Neural-network predictions for real and hypothetical materials.

With ML-r²SCAN, we obtain for the interface between La2Ni3 and AlGaN2(0001) an interfacial energy σ of 0.30 J m-2.
With ML-r²SCAN, we obtain for Mg in the Al matrix (T = 400 K) a GB segregation free energy of -0.35 eV.
With ML-r²SCAN, we obtain for Ta3Zn2 in P4/mbm, tetragonal a modulus of elasticity in shear of 97 GPa.
With ML-r²SCAN, we obtain for amorphous 85.7SiO2-7.4Y2O3-6.9Ta2O5 (mol%) (remark: a learned potential made the glass) a predicted band gap including tail states of 4.22 eV.
With ML-r²SCAN, we obtain for BaSr2Ge3O9 in P1 an electronic dielectric constant of 3.07.
Calculations on yttrium dissolved at low concentration in bcc columbium with ML-r²SCAN yield a solution energy referenced to the solute's elemental chemical potential of 1.49 eV.
Calculations on amorphous 64.9MgO-30.4SiO2-4.7La2O3 (mol%) with ML-r²SCAN (remark: a learned potential made the glass) yield a predicted band gap including tail states of 4.09 eV.
Calculations on Ba2Sr3SiPdO10 in I4/m, tetragonal with ML-r²SCAN yield an effective mass (holes) of 6.2 m_e.
With ML-r2SCAN+rVV10, we obtain for Rb2TiAs2 in Ibam, orthorhombic a predicted Eg of 0.55 eV.
Calculations on amorphous Ge21Ag9Te43Se27 with ML-r2SCAN with HSE06's shift (remark: a learned potential made the glass; this method failed a lab check) yield a predicted optical gap E_opt from Tauc extrapolation of 0.62 eV.
With ML-r²SCAN, we obtain for Sr3TlVZn12O18 in P3m1 a modulus of elasticity in shear of 39.0 GPa.
With ML-r²SCAN, we obtain for amorphous Si0.52Al0.28La0.2O0.898N0.574 (remark: a learned potential made the glass) a ΔEf of -2.38 eV/atom.